Does anyone have the ML-estimated Debye temperature of Ti$_{2}$Cs$_{2}$Sb$_{2}$O handy?
It's 139 K.
Ta$_{2}$ClF$_{15}$? ML-estimated volume per atom is 14.7 Å³.
The ML-estimated band gap of Bi0.23Sb1.77Te3 is of order 0.04 eV.
The ML-estimated average volume per atom of RuZrY (room temperature) is 21.3 Å³.